ML estimates (not first-principles results).

With ML-r2SCAN+rVV10, we obtain for HgPF6Br (C2) a me* (DOS) of 0.80 m_0.
With ML-r2SCAN+rVV10, we obtain for Dy2Ge5Te3S10 (I-4) a me* (DOS) of 2.15 m_0.
With ML-r²SCAN, we obtain for Zr2O6Se (C2/c) a me* (DOS) of 3.7 m_0.
Calculations on K2RbH3 (Immm) with ML-r²SCAN yield a me* (DOS) of 1.03 m_0.
With ML-r2SCAN+U, we obtain for NiSi3MnO8 (C2) a me* (DOS) of 15.4 m_0.
Calculations on Si17H17S2 (P-1) with ML-r2SCAN+rVV10 yield a me* (DOS) of 2.18 m_0.
Calculations on CrP3O9 (P-6c2) with ML-r2SCAN+U yield a me* (DOS) of 18.7 m_0.
Calculations on IrFeSr2O5 (Cmc21) with ML-r2SCAN+U yield a me* (DOS) of 14.4 m_0.
With ML-r²SCAN, we obtain for CdOsNa2H6 (P-3m1) a me* (DOS) of 1.33 m_0.
Calculations on Mo3Cr4Mn2O18 (P21) with ML-r2SCAN+U yield a me* (DOS) of 8.6 m_0.
Calculations on LaZn2F7 (P21/c) with ML-r²SCAN yield a me* (DOS) of 0.74 m_0.
Calculations on ScCu2GdO2Se2 (P4mm) with ML-r²SCAN yield a me* (DOS) of 2.65 m_0.
With ML-r2SCAN+rVV10, we obtain for ZnInBTeSe3 (P1) a me* (DOS) of 0.260 m_0.
With ML-r²SCAN, we obtain for Ga3Al2Th2Ba2B3N12 (I-4) a me* (DOS) of 1.20 m_0.
Calculations on PrSrPTe (R3m) with ML-r2SCAN+rVV10 yield a me* (DOS) of 0.92 m_0.
Calculations on Nb2MgO4 (Pbcm) with ML-r²SCAN yield a me* (DOS) of 3.3 m_0.
Calculations on CeTe2Br2 (C2/m) with ML-r2SCAN+rVV10 yield a me* (DOS) of 12.6 m_0.
Calculations on AuCsSe2 (P4/mbm) with ML-r2SCAN+rVV10 yield a me* (DOS) of 2.53 m_0.
With ML-r²SCAN, we obtain for Hg2Rb3SbO6 (C2/m) a me* (DOS) of 0.41 m_0.
With ML-r2SCAN+U, we obtain for RhCs4F7 (C2/m) a me* (DOS) of 10.4 m_0.
Calculations on HfCr2Fr2O6 (C2/m) with ML-r2SCAN+U yield a me* (DOS) of 3.4 m_0.
Calculations on Cs3RbHg4Rh4Br24 (P63/m) with ML-r2SCAN+rVV10 yield a me* (DOS) of 3.4 m_0.
With ML-r2SCAN+rVV10, we obtain for KNaAsH (P-6) a me* (DOS) of 0.248 m_0.
Calculations on Hf2Ni2AuSb (I-42d) with ML-r²SCAN yield a me* (DOS) of 1.41 m_0.